Learned estimates of DFT results for known or invented materials (not calculations):

We ran ML-r2SCAN+rVV10 on Rb4ZrS4 (P42/nmc) (at 300 K) and found that its lattice thermal conductivity κ_l in the absence of isotopic disorder is 0.64 W/m-K. We ran ML-r2SCAN with hybrid band edges on amorphous Ga0.6Dy0.4O1.5 on 4H-SiC (remark: a learned potential made the glass; this method failed a lab check; 4f levels left out) and found that its conduction band offset (CBO, Ga0.6Dy0.4O1.5 relative to 4H-SiC) is -0.42 eV. We ran ML-r2SCAN on amorphous Hf–Zr–La–Si–O (19.5 at.% Hf, 5.8 at.% Zr, 5.5 at.% La, 3.4 at.% Si and 65.8 at.% O) (remark: a learned potential made the glass) and found that its static relative permittivity ε_r is 19.1. When C8H6N2O2 (P-1, #2) is calculated with ML-r2SCAN+rVV10, the predicted bandgap energy is 2.53 eV.